1. FrPdF3 [Pm-3m]: ML-DFT (r2SCAN) m_e* 1.72 m_e
2. Cs2SbHCl6 [Cm]: ML-r2SCAN+rVV10 m_e* 1.02 m_e
3. CaGa2Se4 [I422]: ML-r2SCAN+rVV10 m_e* 0.33 m_e
4. ordered Hf0.75Ti0.25O2 [P1]: ML-DFT (r2SCAN) m_e* 10.9 m_e
5. Ba2CrNpO6 [C2]: ML-r2SCAN+U m_e* 11.4 m_e
6. KMgBe4P5 [Cm]: ML-DFT (r2SCAN) m_e* 0.44 m_e
7. BaSr2In2F12 [P4/mbm]: ML-DFT (r2SCAN) m_e* 0.62 m_e
8. BaCr2GeB12O27 [P-1]: ML-r2SCAN+rVV10 m_e* 25.5 m_e
9. CdInSbTe [Cc]: ML-r2SCAN+rVV10 m_e* 0.055 m_e
10. Pb2GeO3(TeO3) [R3]: ML-DFT (r2SCAN) m_e* 0.95 m_e
11. RbAlH4 [Pnma]: ML-r2SCAN+rVV10 m_e* 0.91 m_e
12. Sr2ZrVO6 [P2_1/c]: ML-r2SCAN+U m_e* 0.92 m_e